These calculated values have been blurred a little, so none is exact

approximate HSE06 predicts that In on Hf's site in ferroelectric orthorhombic HfO2 (remark: the host may rearrange around In_Hf(+1)) has a depth of the +1/0 level below the CBM of 5.65 eV.